# ML estimates for real and hypothetical materials

Crystal, Method, Interface energy [J/m^2]
YAs/InGaAs2(001) stack, ML-DFT-r2SCAN, 0.68
AuCu3/α-Ga2O3(0001) stack, ML-DFT-r2SCAN, 1.53
Pd2Si/β-Ga2O3(100) stack, ML-DFT-r2SCAN, 0.83
Hf3Si2/InAs(001) stack, ML-DFT-r2SCAN, 0.32
TiSe/Ge(001) stack, ML-DFT-r2SCAN, 0.93
YAs on ZnSe(110), ML-DFT-r2SCAN, -0.36
PdSb/AlSb(110) stack, ML-DFT-r2SCAN, 0.42
Hf5Ga3 on BeTe(001), ML-DFT-r2SCAN, 0.52
Cr3Ge on GaN(10-10), ML-DFT-r2SCAN, 2.34
Sc3In on AlGaSb2(110), ML-DFT-r2SCAN, -0.60
VPt3/diamond(111) stack, ML-DFT-r2SCAN, 3.60
ScAl3/c-BN(001) stack, ML-DFT-r2SCAN, 2.48
CoSi2/AlAs(001) stack, ML-DFT-r2SCAN, 1.65
Be/6H-SiC(000-1) stack, ML-DFT-r2SCAN, 2.06
YRh5/AlSb(110) stack, ML-DFT-r2SCAN, -1.23
GdB6/AlAs(001) stack, ML-DFT-r2SCAN, 0.90
NbCr2/AlGaN2(0001) stack, ML-DFT-r2SCAN, 1.04
TaRh3/InP(001) stack, ML-DFT-r2SCAN, 0.24
PdGe on InGaP2(001), ML-DFT-r2SCAN, 0.76
Sn/GaAs(110) stack, ML-DFT-r2SCAN, 0.51
Sc2Pt/β-Ga2O3(-201) stack, ML-DFT-r2SCAN, -4.87
PtSn2 on N-terminated diamond(110), ML-DFT-r2SCAN, 5.07
Hf5Sn3/diamond(001) stack, ML-DFT-r2SCAN, 3.24
ZrRu2/ZnTe(110) stack, ML-DFT-r2SCAN, 0.62